Surrogate-model predictions

- Sc2O3, interstitial Ta in charge state +5, bixbyite: ML-predicted HSE06 migration barrier 2.53 eV
- In2O3, vacancy-mediated Ni_In (V_In partner) with charge -4, bixbyite: surrogate r2SCAN migration barrier 1.9 eV